These calculated values have been blurred a little, so none is exact

We ran approximate HSE06 on the nearest-neighbour configuration of the La-on-Hf substitution and Nb occupying one Hf site in monoclinic HfO2 and found that its complex binding energy, La_Hf(-1) + Nb_Hf(+1) → La_Hf–Nb_Hf(0) is 0.35 eV.